Neural-network predictions for known or invented materials (not calculations)

Task: estimate the ML-r²SCAN+rVV10 with HSE06 band edges result for monolayer InSe in contact with Td-MoTe2 (remark: this method failed a lab check).
Answer: n-type barrier height 0.7 eV